Machine-learning estimates for possibly hypothetical materials (not calculations)

With ML-r²SCAN, we obtain for tetragonal ZrNi2Ge2 (I4/mmm, No. 139) a plasma frequency of 4.85 eV. With ML-r2SCAN+rVV10, we obtain for a Rh(111) contact to single-layer phosphorene a unrelaxed work of separation of 3.84 J/m². Calculations on orthorhombic YRhNi3 (Pnma, No. 62) with ML-r²SCAN yield a plasma frequency of 2.97 eV. Calculations on In0.25Ga0.75As/AlAs0.3125P0.6875 on In0.0625Al0.9375As(110) with ML-HSE06 + spin-orbit coupling (remark: this method failed a lab check) yield an electron barrier from the first layer into the second of 0.14 eV. Calculations on hexagonal Ti20Ni3Pd2 (P-6m2, No. 187) with ML-r²SCAN yield a plasma frequency of 1.75 eV. With ML-HSE, we obtain for amorphous S0.41Te0.31Ge0.28 (remark: a learned potential made the glass) an estimated gap without tail states of 1.91 eV. With ML-r2SCAN+rVV10, we obtain for PdF4(100) with a Na(100) overlayer (remark: this method failed a lab check) a work of separation of 4.76 J/m². With ML-r2SCAN with HSE06 band edges, we obtain for PtIn2 on top of c-BN(001) (remark: this method failed a lab check) an electron barrier of 3.27 eV. Calculations on rhombohedral RbNdF4 (R-3m, No. 166) (at a temperature of 300 K) with ML-r2SCAN+U yield an isotopically pure lattice thermal conductivity of 3.4 W/(m K). With ML-r2SCAN with hybrid band edges, we obtain for the Si0.9Y0.1O1.95/Si3Ge heterojunction (remark: a learned potential made the glass; this method failed a lab check) an electron barrier of 3.19 eV. With ML-r²SCAN, we obtain for a neutral Al vacancy in Ti2AlB6 (P6/mmm) (Al-rich) a defect formation energy of 0.13 eV. Calculations on tetragonal Zn5Al2S8 (I-4m2, No. 119) with ML-HSE yield an estimated band gap of 3.61 eV. Calculations on tetragonal ordered Ge0.1Si0.9(100) (P-4, No. 81) with ML-r2SCAN+rVV10 yield an ionization potential of 5.10 eV. Calculations on V_Si⁰ in tetragonal Ti5Sn2Si (I4/mcm, No. 140) (Si-rich chemical potentials) with ML-r²SCAN yield a defect formation energy of 3.70 eV. Calculations on the (120) surface of Mn5Sb4 (I4/m) with ML-r²SCAN yield a work function of 4.53 eV. Calculations on the In0.375Ga0.625As/In0.5625Al0.4375P heterojunction (substrate: InP(001)) with ML-HSE06 + spin-orbit coupling (remark: this method failed a lab check) yield a hole barrier from the first layer into the second of 0.57 eV.